Hf0.6W0.4O1.6N0.53 glass by ML-r²SCAN+rVV10 (remark: a learned potential made the glass) → average coordination number of the cations 5.71
Hf0.86La0.14O1.17N0.5 glass by ML-r²SCAN+rVV10 (remark: a learned potential made the glass) → average coordination number of the cations 6.13